These calculated values have been blurred a little, so none is exact.

Property: W_sep (unrelaxed); system: AlZr deposited on a-Al₂O₃ (remark: a learned potential made the glass); approximate r²SCAN value: about 1.82 J/m².
For Caᵢ diffusion in rutile GeO₂ (q = +2), approximate HSE06 gives the migration energy barrier along the [0 0 1] direction as about 0.27 eV.
The approximate HSE06 number for the max. ETS over solute jumps of O-vacancy-assisted migration of O-site S in rutile TiO₂ (q = +2) is about 0.55 eV.
With exchange and correlation described by approximate HSE06, the (2+/1+) CTL above the VBM for Si-site Mg next to a Na interstitial in alpha-quartz SiO₂ (remark: the host may rearrange around Mg_Si–Na_i(+2); the host may rearrange around Mg_Si–Na_i(+1)) is -0.09 eV.
Within the approximate PBE0 approximation, the (1-/2-) CTL below the CBM for Zr-site Al next to Zr-site Ta in monoclinic ZrO₂ (#14) (remark: at or just beyond a band edge in HSE06) takes the value about 0.28 eV.
For Ti with Li in solid solution (550 K), we find the approximate r²SCAN segregation energy at the most favorable site to be -0.06 eV.
Approximate r²SCAN puts the Q (diffusion) for Ag-vacancy-assisted migration of Ag-site Al in fcc Ag at 1.7 eV.
According to approximate r2SCAN (VASP, on a learned potential's structure, coarse mesh), the ΔE_seg per defect for a Σ11(113) grain boundary in Cu with O in hole 1 and C for its roomy atom equals -0.96 eV.
Approximate r2SCAN (Ansatz, relaxing) predicts the ΔE_seg per defect for the Mo Σ13(134) GB + O_i (site 1) to be about -2.3 eV.
Estimated pairing energy (energy released on pairing) for neutral pair from neutral constituents for Ta on Hf's site next to a vacancy of O in HfZrO4 (Pc, an ordered alloy) (approximate HSE06): 0.48 eV.
The approximate HSE06 + SOC number for the segregation energy E_seg from the bulk of the Sb-on-Si defect in atomic layer 3 (site 1, next to 4 Si atoms) of the Si/amorphous Ti₀.₃₃Si₀.₆₇ junction, sample 4 is -0.4 eV.
Density functional theory with approximate HSE06 puts the partitioning energy (bulk Si₀.₅Ge₀.₅ minus bulk Si) for Bi_Ge or Bi_Si at the Si₀.₅Ge₀.₅/Si(001) interface (incorporated dose: 1.69x10^14 at/cm2) (remark: the alloy is an ordered stand-in) at about -0.08 eV.
The value we adopt for the approximate HSE06 (1-/2-) CTL above the VBM of an Al substitutional next to an Al substitutional in diamond cubic Si is 1.0 eV.
Turning to Si-site Sn next to the O vacancy in quartz (SiO₂) (#154) (remark: Sn_Si–v_O(+2) may not be converged), the approximate HSE06 pairing energy (energy released on pairing) for EF at the VBM amounts to about 0.92 eV.
In the case of In in place of Al or Ga at the interface of Al0.25Ga0.75N on GaN(0001) (0.71×10¹⁴ per cm²), the band offset shift (Al₀.₂₅Ga₀.₇₅N − GaN) from approximate r²SCAN is about -0.01 eV.
